Machine-learning estimates, not calculations

Pm-3m YZn(110) on Cmcm BaPd(010) by estimated r2SCAN+rVV10 → ideal work of separation 1.25 J m-2
orthorhombic Ru$_2$Si (100) on top of cubic AlP (110) by estimated r2SCAN+rVV10 (remark: this method failed a lab check: work of separation) → ideal work of separation 3.27 J m-2